Estimates from a network trained on simulations

BaTa(BF4)F6 (P2/c)
functional: ML-r2SCAN shifted to the HSE06 gap
refractive index at 589 nm: 1.46